Surrogate-model predictions

{"formula": "PbFCl-type LaSF (001)/zircon-type HfSiO4 (110)", "xc": "estimated r2SCAN+rVV10", "work of separation (WoS) [J m-2]": 0.61}
{"formula": "orthorhombic ZrSi (010)/rhombohedral perovskite LaCuO3 (01-12)", "xc": "estimated r2SCAN+rVV10", "work of separation (WoS) [J m-2]": 5.28}
{"formula": "hexagonal La (0001)/cubic Si (111)", "xc": "estimated r2SCAN+rVV10", "remark": "this method failed a lab check: work of separation", "work of separation (WoS) [J m-2]": 3.35}
{"formula": "rhombohedral InF3 (01-12)/cubic Xe (111)", "xc": "estimated r2SCAN+rVV10", "work of separation (WoS) [J m-2]": 0.21}
{"formula": "InSe (0001) [P63/mmc]/trigonal SrZn2P2 (0001)", "xc": "estimated r2SCAN+rVV10", "work of separation (WoS) [J m-2]": 0.48}
{"formula": "monoclinic NbTe2 (10-1)/cubic SrO (100)", "xc": "estimated r2SCAN+rVV10", "remark": "this method failed a lab check: work of separation", "work of separation (WoS) [J m-2]": 0.4}
{"formula": "CsCl-type TbMg (100)/tetragonal MnAl (201)", "xc": "estimated r2SCAN+rVV10", "work of separation (WoS) [J m-2]": 2.78}
{"formula": "Ag (111) deposited on Ti-ended 312 MAX-type Ti3SiC2 (0001)", "xc": "estimated r2SCAN+rVV10", "remark": "this method has passed no lab check, and failed one on pairs that react", "interfacial cleavage energy [J m-2]": 3.31}
{"formula": "trigonal MgCl2 (0001)/cubic BeSe (110)", "xc": "estimated r2SCAN+rVV10", "work of separation (WoS) [J m-2]": 0.16}
{"formula": "rhombohedral B (10-11)/cubic GaSb (111)A", "xc": "estimated r2SCAN+rVV10", "work of separation (WoS) [J m-2]": 1.82}
{"formula": "Ir(001) on Pt-ended PtCoO2(0001) (delafossite structure)", "xc": "estimated r2SCAN+rVV10", "remark": "this method has passed no lab check, and failed one on pairs that react", "interfacial cleavage energy [J m-2]": 5.92}
{"formula": "Sr(001) on Nb2O5(100) (B-type pentoxide structure)", "xc": "estimated r2SCAN+rVV10", "remark": "this method failed a lab check: a work of adhesion's change between two substrates", "interfacial cleavage energy [J m-2]": 1.86}